Estimates for ideal, clean interfaces

With ML-estimated r2SCAN+rVV10, we obtain for NbRh3(110) [Pm-3m] deposited on Ca3AsN(100) [Pnma] (remark: this method failed a lab check: work of separation) a work of separation (WoS) of 2.4 J m⁻².
Calculations on P41212 SiO2(001) on P4/nmm LiOH(001) with ML-estimated r2SCAN+rVV10 yield a work of separation (WoS) of 2.2 J m⁻².
Calculations on Co(0001) [P6_3/mmc] deposited on SrS(100) [Fm-3m] with ML-estimated r2SCAN+rVV10 (remark: this method failed a lab check: work of separation) yield a work of separation (WoS) of 0.9 J m⁻².
Calculations on K2S3(110) [Cmc2_1] deposited on ZnSiN2(100) [Pna2_1] with ML-estimated r2SCAN+rVV10 yield a work of separation (WoS) of 0.7 J m⁻².
With ML-estimated r2SCAN+rVV10, we obtain for Os(0001) on NiSi2(110) (fluorite structure) (remark: this method has passed no lab check, and failed one on pairs that react) an interfacial cleavage energy of 4.2 J m⁻².
With ML-estimated r2SCAN+rVV10, we obtain for TaO2(100) [P4_2/mnm] deposited on V6C5(0001) [P3_112] a work of separation (WoS) of 3.8 J m⁻².
Calculations on I4/mcm Mo2B(001) on P63/mmc PtSn(10-10) with ML-estimated r2SCAN+rVV10 yield a work of separation (WoS) of 3 J m⁻².
With ML-estimated r2SCAN+rVV10, we obtain for HoHg(100) [Pm-3m] deposited on Zr3GeO8(001) [I-42m] (remark: this method failed a lab check: work of separation) a work of separation (WoS) of 3.6 J m⁻².
With ML-estimated r2SCAN+rVV10, we obtain for TiTc(100) [Pm-3m] deposited on CoSi(111) [P2_13] a work of separation (WoS) of 4.8 J m⁻².
Calculations on HfB12(100) [Fm-3m] deposited on YZn(100) [Pm-3m] with ML-estimated r2SCAN+rVV10 yield a work of separation (WoS) of 4.1 J m⁻².
With ML-estimated r2SCAN+rVV10, we obtain for WB2(10-12) [P6_3/mmc] deposited on TaN(10-11) [P-6m2] a work of separation (WoS) of 4.8 J m⁻².
With ML-estimated r2SCAN+rVV10, we obtain for ZrN(100) [Fm-3m] deposited on W(111) [Im-3m] a work of separation (WoS) of 3.1 J m⁻².
Calculations on W(110) [Im-3m] deposited on GdAlO3(100) [Pnma] with ML-estimated r2SCAN+rVV10 (remark: this method failed a lab check: work of separation) yield a work of separation (WoS) of 2.2 J m⁻².
Calculations on Fm-3m Pb(110) on I4/m Nb5Se4(110) with ML-estimated r2SCAN+rVV10 yield a work of separation (WoS) of 0.8 J m⁻².
Calculations on ScPt(111) [Pm-3m] deposited on CuAl(001) [C2/m] with ML-estimated r2SCAN+rVV10 yield a work of separation (WoS) of 3.1 J m⁻².
Calculations on SrP(10-10) [P-62m] deposited on AlInAs2(112) [P-4m2] [zincblende (110)] with ML-estimated r2SCAN+rVV10 yield a work of separation (WoS) of 1.1 J m⁻².
Calculations on InTe(100) [Fm-3m] deposited on Ag2BaS2(10-11) [P-3m1] with ML-estimated r2SCAN+rVV10 (remark: this method failed a lab check: work of separation) yield a work of separation (WoS) of 0.5 J m⁻².
With ML-estimated r2SCAN+rVV10, we obtain for LaSe(100) [Fm-3m] deposited on Fe3Al(100) [Fm-3m] a work of separation (WoS) of 1.8 J m⁻².
With ML-estimated r2SCAN+rVV10, we obtain for PdHg(101) [P4/mmm] deposited on Cu2MgSiS4(110) [Pmn2_1] (remark: this method failed a lab check: work of separation) a work of separation (WoS) of 0.7 J m⁻².
With ML-estimated r2SCAN+rVV10, we obtain for Y4C5(110) [Pbam] deposited on Nb2O5(111) [C2/c] (remark: this method failed a lab check: work of separation) a work of separation (WoS) of 2.3 J m⁻².
Calculations on CoPt(100) [P4/mmm] deposited on MoC(10-10) [P-6m2] with ML-estimated r2SCAN+rVV10 yield a work of separation (WoS) of 4.3 J m⁻².
With ML-estimated r2SCAN+rVV10, we obtain for Ni3N(10-11) [P6_322] deposited on TiTc(110) [Pm-3m] a work of separation (WoS) of 4.4 J m⁻².
Calculations on NbRh3(110) [Pm-3m] deposited on RuTe2(110) [Pa-3] with ML-estimated r2SCAN+rVV10 (remark: this method failed a lab check: work of separation) yield a work of separation (WoS) of 3.2 J m⁻².
Calculations on YbIn(110) [Pm-3m] deposited on TbNiSb(110) [F-43m] with ML-estimated r2SCAN+rVV10 (remark: this method failed a lab check: work of separation) yield a work of separation (WoS) of 1.8 J m⁻².
Calculations on SrAg5(11-21) [P6/mmm] deposited on PtSb(10-10) [P6_3/mmc] with ML-estimated r2SCAN+rVV10 yield a work of separation (WoS) of 1.5 J m⁻².
Calculations on Pm-3m TmIn3(100) on I4/mcm Hf2Si(001) with ML-estimated r2SCAN+rVV10 yield a work of separation (WoS) of 3.1 J m⁻².
With ML-estimated r2SCAN+rVV10, we obtain for P63/mcm Ti5Si3(10-11) on P-3m1 MgI2(0001) (remark: this method failed a lab check: work of separation) a work of separation (WoS) of 0.5 J m⁻².
Calculations on Ta2N(11-2-1) [P-31m] deposited on MoC(10-10) [P-6m2] with ML-estimated r2SCAN+rVV10 yield a work of separation (WoS) of 5.5 J m⁻².
Calculations on VB(111) [Cmcm] deposited on YAg(100) [Pm-3m] with ML-estimated r2SCAN+rVV10 yield a work of separation (WoS) of 3.2 J m⁻².
With ML-estimated r2SCAN+rVV10, we obtain for Pm-3m LaZn(110) on Pm-3m LuMg(111) a work of separation (WoS) of 1.9 J m⁻².
Calculations on YSi2(10-10) [P6/mmm] deposited on KYS2(0001) [R-3m] with ML-estimated r2SCAN+rVV10 (remark: this method failed a lab check: work of separation) yield a work of separation (WoS) of 0.3 J m⁻².
Calculations on Na2Se(111) [Fm-3m] deposited on KHoS2(0001) [R-3m] with ML-estimated r2SCAN+rVV10 yield a work of separation (WoS) of 0.5 J m⁻².